Approximate values: calculated results with some random noise added.

At the approximate PBE0 level, the (0/-1) level relative to the valence band maximum for the vacancy–Hf complex (v_Al–Hf_Al) in theta-Al2O3 is about 1.51 eV.
Turning to the vacancy–Mg complex (v_Sc–Mg_Sc) in cubic Sc2O3 (remark: Mg_Sc–v_Sc(+1) can rearrange into a lower defect; the host may rearrange around Mg_Sc–v_Sc(+1)), the approximate PBE0 (+1/0) level relative to the valence band maximum amounts to about 1.04 eV.
Approximate HSE06 puts the (-1/-3) level relative to the valence band maximum for Sn vacancy in rutile SnO2 (P42/mnm) (remark: the host may rearrange around v_Sn(-1); v_Sn can rearrange into a lower defect) at about 1.98 eV.
The approximate PBE0 prediction for the (+1/0) level relative to the valence band maximum of the W–Lu complex (W_Hf–Lu_Hf) in m-HfO2 is about 3.19 eV.
The entry for C on O's site next to Si on Hf's site in HfO2 (Pca21) records the approximate HSE06 (+2/+1) level relative to the valence band maximum as 3.86 eV.
Note that the approximate HSE06 (-1/-2) level relative to the valence band maximum for the Mg–Ge complex (Mg_C–Ge_C) in cubic diamond (C) is about 5.44 eV.
Approximate PBE0 predicts the (+2/+1) level relative to the valence band maximum for the vacancy–Zn complex (v_O–Zn_Sn) in rutile SnO2 to be 0.58 eV.
What does approximate PBE0 give for the (+2/+1) level relative to the valence band maximum of the Sr–Sc complex (Sr_Hf–Sc_Hf) in HfO2 (Pca2_1) (remark: the host may rearrange around Sc_Hf–Sr_Hf(+2); the host may rearrange around Sc_Hf–Sr_Hf(+1))? about 0.87 eV.
As for the Zn–C complex (Zn_In–C_P) in InP (remark: C_P–Zn_In(+2) can rearrange into a lower defect; the host may rearrange around C_P–Zn_In(+2)), the (+2/-1) level relative to the valence band maximum with approximate r²SCAN comes out at about -0.3 eV.
The short answer is that the approximate PBE0 (+2/+1) level relative to the valence band maximum for the N–B complex (N_O–B_Si) in α-quartz SiO2 (P3_221) (remark: B_Si–N_O(+2) has rearranged away from the named sites; the host may rearrange around B_Si–N_O(+2)) is 0.4 eV.
Here the (0/-2) level relative to the valence band maximum for the vacancy–S complex (v_N–S_N) in c-BN (remark: S_N–v_N(0) can rearrange into a lower defect; S_N–v_N(-2) can rearrange into a lower defect; S_N–v_N(-2) has rearranged away from the named sites; S_N–v_N can rearrange into a lower defect) is given by approximate HSE06 as about 5.24 eV.
Approximate HSE06 (-1/-2) level relative to the valence band maximum for Be on B's site next to C on N's site in h-BN (P63/mmc): about 3.8 eV.
The approximate PBE0 functional places the (0/-1) level relative to the valence band maximum for O on N's site next to O on N's site in Si2N2O (Cmc21) (remark: the host may rearrange around O_N–O_N(0); the host may rearrange around O_N–O_N(-1)) at 6.19 eV.
Question: For Ge on Zr's site next to Hf on Zr's site in monoclinic ZrO2 (P21/c), what is the (0/-2) level relative to the valence band maximum in approximate PBE0? Answer: 4.24 eV.
Evaluating the (+3/+2) level relative to the valence band maximum for N on O's site next to a vacancy of Zn in InGaZnO4 (P2/m, an ordered alloy) (remark: N_O–v_Zn(+3) can rearrange into a lower defect; the host may rearrange around N_O–v_Zn(+3); N_O–v_Zn(+2) can rearrange into a lower defect; the host may rearrange around N_O–v_Zn(+2); N_O–v_Zn can rearrange into a lower defect) with approximate PBE0 gives about 1.89 eV.
Method: approximate r²SCAN; property: (0/-2) level relative to the valence band maximum; structure: the Zr–Ge complex (Zr_La–Ge_La) in hexagonal La2O3 (P-3m1) (remark: Ge_La–Zr_La(0) has rearranged away from the named sites; the host may rearrange around Ge_La–Zr_La(0)); value: about 3.73 eV.
